These notes report only estimates from a machine-learned model of what the named methods would give, not calculations or measurements. Some random noise has been added.

Turning to one Zr atom in an interstitial position at the boundary between Si(111) and a film of Er5Si3 (Mn5Si3 type) (remark: an idealized interface), the ML-predicted r2SCAN minimum segregation energy (interface minus semiconductor interior, at the most favourable site) amounts to about -2.7 eV.
The value we adopt for the ML-predicted r2SCAN interfacial segregation energy (energy at the preferred interface site, taking the semiconductor interior as zero) of one Ni atom in an interstitial position at the junction of Nb5Si3 and Ge(111) (remark: an idealized interface) is about -2.1 eV.
If ML-predicted r2SCAN is used for the W interstitial at the Si(110) face beneath a layer of ZrSi2 (remark: an idealized interface), the resulting best-site segregation energy (interface minus semiconductor interior) is about -2.6 eV.
For an interstitial Ni atom placed at the Bi-on-SiGe(001) interface (remark: an idealized interface), the dopant segregation energy (positive if the dopant prefers the semiconductor interior to every interface site) at the ML-predicted r2SCAN level of theory is about -0.5 eV.
ML-predicted r2SCAN dopant segregation energy (best interface site relative to the semiconductor interior, negative if the interface is preferred) for B on a host lattice site placed at the V-on-SiGe(001) interface (remark: an idealized interface): about -0.7 eV.
For one In atom in place of a host Si atom located at the Si(111)/Pt2Si (ThH2 type) boundary (remark: an idealized interface), we find the ML-predicted r2SCAN interfacial dopant segregation energy to be -0.77 eV.
Note on Cr at an interstitial site at the interface of amorphous Nb2O5 on Si(001) (remark: an idealized interface; a learned potential made the glass): solute segregation energy (energy with the dopant at its preferred interface site less that with it in the semiconductor) with ML-predicted r2SCAN is about 0.36 eV.
For the TiGe2 (C54)/Si(111) interface with substitutional Be (remark: an idealized interface), the ML-predicted r2SCAN interface segregation energy (lowest-energy interface site minus semiconductor bulk site) is about -1.78 eV.
The interfacial dopant segregation energy that ML-predicted r2SCAN assigns to the As-on-Ge substitution at an interface site in the Ti5Si3/Ge(001) stack (remark: an idealized interface) is -1.83 eV.
The table lists the ML-predicted r2SCAN segregation energy (dopant energy at the best interface site minus that inside the semiconductor) for Se occupying one Si site at the interface between ScGe and SiGe(001) (remark: an idealized interface) as about -1.37 eV.
We report the ML-predicted r2SCAN energy of segregation (dopant at the optimal interface site minus dopant in the semiconductor) for the Cl interstitial where C49-TiSi2 meets Ge(001) (remark: an idealized interface) as -3.8 eV.
For interstitial H at the Si(110) face beneath a layer of La (fcc) (remark: an idealized interface), the bulk-to-interface segregation energy expected from ML-predicted r2SCAN is -1.7 eV.
With exchange and correlation described by ML-predicted r2SCAN, the dopant segregation energy (positive if the dopant prefers the semiconductor interior to every interface site) for substitutional N on the Si site at an interface site in the amorphous Hf0.6Mg0.4O1.6/Si(001) stack (remark: an idealized interface; a learned potential made the glass) is about -1.1 eV.
Turning to an interstitial W atom at the Si(110) face beneath a layer of VN (remark: an idealized interface), the ML-predicted r2SCAN interfacial dopant segregation energy amounts to -1.1 eV.
Within ML-predicted r2SCAN, the interface segregation energy (lowest-energy interface site minus semiconductor bulk site) for the Zn-on-Ge substitution in the interfacial region of Mo (bcc)/Ge(110) (remark: an idealized interface) comes to -1.48 eV.
The ML-predicted r2SCAN value of the segregation energy (minimum dopant energy over interface sites minus its energy within the semiconductor) for the Zn_i defect placed at the amorphous TiO2-on-Si(001) interface (remark: an idealized interface; a learned potential made the glass) is -1.6 eV.
In ML-predicted r2SCAN, the interfacial segregation energy associated with the Gd/Si(001) interface with an interstitial O atom (remark: an idealized interface) is about -1.2 eV.
